Estimated by a model fitted to DFT

{"formula": "Mo(110)/MoP(10-11)", "xc": "ML-r²SCAN+rVV10", "work of separation W_sep [J/m^2]": 4.75}
{"formula": "Nb2B3(111)/CaI2(0001)", "xc": "ML-r²SCAN+rVV10", "remark": "this method failed a lab check: work of separation", "work of separation W_sep [J/m^2]": 0.38}
{"formula": "Tm(10-11)/PdGe(111)", "xc": "ML-r²SCAN+rVV10", "work of separation W_sep [J/m^2]": 3.65}
{"formula": "Ta2Si(112) covered by Ru(0001)", "xc": "ML-r²SCAN+rVV10", "remark": "this method has passed no lab check, and failed one on pairs that react", "work of separation W_sep [J/m^2]": 5.1}
{"formula": "CaTi2O4(001)/NiSb(10-11)", "xc": "ML-r²SCAN+rVV10", "work of separation W_sep [J/m^2]": 1.82}
{"formula": "LuMg(110)/Mg(10-10)", "xc": "ML-r²SCAN+rVV10", "work of separation W_sep [J/m^2]": 1.8}
{"formula": "TaMoN(001)/Zr2Si(001)", "xc": "ML-r²SCAN+rVV10", "work of separation W_sep [J/m^2]": 3.08}
{"formula": "Nb5Se4(110)/Sr2PdO3(001)", "xc": "ML-r²SCAN+rVV10", "remark": "this method failed a lab check: work of separation", "work of separation W_sep [J/m^2]": 0.65}
{"formula": "Cs2PtCl6(111)/CrGeTe3(0001)", "xc": "ML-r²SCAN+rVV10", "work of separation W_sep [J/m^2]": 0.23}
{"formula": "PrH2(111)/Au(111)", "xc": "ML-r²SCAN+rVV10", "work of separation W_sep [J/m^2]": 2.1}
{"formula": "Nb3Al2C(100)/Pt2Ge3(201)", "xc": "ML-r²SCAN+rVV10", "work of separation W_sep [J/m^2]": 3.11}
{"formula": "TiRe(100)/CuGaSe2(110)", "xc": "ML-r²SCAN+rVV10", "remark": "this method failed a lab check: work of separation", "work of separation W_sep [J/m^2]": 2.62}
{"formula": "I-42d CuGaTe2(110) on Pnnm In4Se3(010)", "xc": "ML-r²SCAN+rVV10", "work of separation W_sep [J/m^2]": 0.4}
{"formula": "ScAl3(110)/TaP(101)", "xc": "ML-r²SCAN+rVV10", "work of separation W_sep [J/m^2]": 2.61}
{"formula": "Cu(100)/LaPt2(100)", "xc": "ML-r²SCAN+rVV10", "work of separation W_sep [J/m^2]": 2.94}
{"formula": "hexagonal BN(0001)/Ba4As2O(001)", "xc": "ML-r²SCAN+rVV10", "work of separation W_sep [J/m^2]": 0.3}
{"formula": "Hf3Ge2(100)/LaH2(110)", "xc": "ML-r²SCAN+rVV10", "work of separation W_sep [J/m^2]": 1.72}
{"formula": "HoTl(110)/CsICl2(11-20)", "xc": "ML-r²SCAN+rVV10", "remark": "this method failed a lab check: work of separation", "work of separation W_sep [J/m^2]": 1.52}
{"formula": "α-W(110)/Ni3Si(100)", "xc": "ML-r²SCAN+rVV10", "work of separation W_sep [J/m^2]": 5.56}
{"formula": "Al-terminated AlB2(0001) covered by Sc(0001)", "xc": "ML-r²SCAN+rVV10", "remark": "this method has passed no lab check, and failed one on pairs that react", "work of separation W_sep [J/m^2]": 3.15}
{"formula": "I41/amd WB(112) on Fm-3m GeTe(100)", "xc": "ML-r²SCAN+rVV10", "remark": "this method failed a lab check: work of separation", "work of separation W_sep [J/m^2]": 1.69}
{"formula": "Imm2 Cu2SnTe3(121) on I-43m Pd16S7(110)", "xc": "ML-r²SCAN+rVV10", "work of separation W_sep [J/m^2]": 1.79}
{"formula": "Pbcn W2C(010) on P63/mmc Ta2GaC(0001)", "xc": "ML-r²SCAN+rVV10", "work of separation W_sep [J/m^2]": 5.62}
{"formula": "AlN(10−10) covered by Mg(0001)", "xc": "ML-r²SCAN+rVV10", "remark": "this method failed its lab check", "work of separation W_sep [J/m^2]": 1.55}